Learned estimates of DFT results for materials that may not exist (not first-principles results):

## LaLuTe3 (Cmcm, #63)
ML-r²SCAN results
mean lattice thermal conductivity with one isotope of each element at 300 K by the Boltzmann equation in r2SCAN: 1.38 W/(m K)

## MnNiO12V4 (C2, #5), at T = 300 K
ML-r2SCAN+U results
isotopically pure lattice thermal conductivity: 2.34 W/(m K)

## Ga2HfO5 (P-1, #2)
ML-r²SCAN results
mean lattice thermal conductivity with one isotope of each element at 300 K by the Boltzmann equation in r2SCAN: 5.0 W/(m K)

## La2O2S3Sn (Pnma, #62), at T = 300 K
ML-r²SCAN results
isotopically pure lattice thermal conductivity: 2.47 W/(m K)

## MnO6SbV (P2_1/c, #14), at T = 300 K
ML-r2SCAN+U results
isotopically pure lattice thermal conductivity: 6.1 W/(m K)

## Be4O7W (P6_3mc, #186), temperature: 300
ML-r²SCAN results
mean lattice thermal conductivity with one isotope of each element at 300 K by the Boltzmann equation in r2SCAN: 36 W/(m K)

## KGaO2 (potassium metagallate) (R3, #146), at T = 300 K
ML-r²SCAN results
isotopically pure lattice thermal conductivity: 1.63 W/(m K)

## AlMg2N4Ta (I-4, #82), temperature: 300
ML-r2SCAN+rVV10 results
mean lattice thermal conductivity with one isotope of each element at 300 K by the Boltzmann equation in r2SCAN: 55 W/(m K)

## Na3Cs3Sb2 (Cmce), temperature: 300
ML-r²SCAN results
mean lattice thermal conductivity with one isotope of each element at 300 K by the Boltzmann equation in r2SCAN: 0.41 W/(m K)

## AsBeLi (Fdd2, #43), at T = 300 K
ML-r²SCAN results
isotopically pure lattice thermal conductivity: 7.4 W/(m K)

## O5TiY2 (Pnma, #62), at T = 300 K
ML-r²SCAN results
isotopically pure lattice thermal conductivity: 8.0 W/(m K)

## K2PdF4 (potassium tetrafluoropalladate(II)) (P4/mmm, #123), at T = 300 K
ML-r²SCAN results
isotopically pure lattice thermal conductivity: 1.67 W/(m K)

## Bi4GeNi2O12Ti (P-1, #2), at T = 300 K
ML-r2SCAN+U results
isotopically pure lattice thermal conductivity: 2.05 W/(m K)

## LiZnCu3O3 (P42/mcm), at 300 K
ML-r²SCAN results
isotopically pure lattice thermal conductivity: 5.0 W/(m K)

## C17H13FO2 (P-1, #2), at T = 300 K
ML-r²SCAN results
isotopically pure lattice thermal conductivity: 1.53 W/(m K)

## Cl3OOs (P4_2/mnm, #136), at T = 300 K
ML-r2SCAN+rVV10 results
isotopically pure lattice thermal conductivity: 7.6 W/(m K)

## Ac3AuGa2Sr3Te9 (Cc, #9), at T = 300 K
ML-r2SCAN+rVV10 results
isotopically pure lattice thermal conductivity: 0.39 W/(m K)

## HgMgTe2 (Pna2_1, #33)
ML-r2SCAN+rVV10 results
mean lattice thermal conductivity with one isotope of each element at 300 K by the Boltzmann equation in r2SCAN: 0.66 W/(m K)

## CdGe7Te8 (R3m, #160), at T = 300 K
ML-r2SCAN+rVV10 results
isotopically pure lattice thermal conductivity: 1.41 W/(m K)

## CaLa2Te4 (I-42d, #122), at T = 300 K
ML-r2SCAN+rVV10 results
isotopically pure lattice thermal conductivity: 1.02 W/(m K)

## La7Y7Ga2O24 (P-1), at 300 K
ML-r²SCAN results
isotopically pure lattice thermal conductivity: 2.99 W/(m K)

## SrPb4Se5 (R-3m)
ML-r2SCAN+rVV10 results
mean lattice thermal conductivity with one isotope of each element at 300 K by the Boltzmann equation in r2SCAN: 1.10 W/(m K)

## As12Rb4Si7Sn (R3, #146), temperature: 300
ML-r²SCAN results
mean lattice thermal conductivity with one isotope of each element at 300 K by the Boltzmann equation in r2SCAN: 0.79 W/(m K)

## BaMnTaN3 (I4mm), at 300 K
ML-r²SCAN results
isotopically pure lattice thermal conductivity: 6.2 W/(m K)

## AgCdF4Na (Imma, #74), at T = 300 K
ML-r²SCAN results
isotopically pure lattice thermal conductivity: 1.39 W/(m K)

## AlGa3S6 (P-1, #2)
ML-r2SCAN+rVV10 results
mean lattice thermal conductivity with one isotope of each element at 300 K by the Boltzmann equation in r2SCAN: 5.0 W/(m K)

## RbCrV2O7 (P2/c), at 300 K
ML-r2SCAN+U results
isotopically pure lattice thermal conductivity: 4.0 W/(m K)

## As2Sn (P2_1/c, #14)
ML-r²SCAN results
mean lattice thermal conductivity with one isotope of each element at 300 K by the Boltzmann equation in r2SCAN: 4.8 W/(m K)

## BiPbS6Sb (P312, #149), at T = 300 K
ML-r²SCAN results
isotopically pure lattice thermal conductivity: 2.23 W/(m K)

## Y2UBi2O9 (Cc), temperature: 300
ML-r²SCAN results
mean lattice thermal conductivity with one isotope of each element at 300 K by the Boltzmann equation in r2SCAN: 1.47 W/(m K)

## In4NiS3Te8 (P-4, #81), at T = 300 K
ML-r2SCAN+rVV10 results
isotopically pure lattice thermal conductivity: 1.30 W/(m K)

## CuO2Y (P6_3/mmc, #194), at T = 300 K
ML-r²SCAN results
isotopically pure lattice thermal conductivity: 22.7 W/(m K)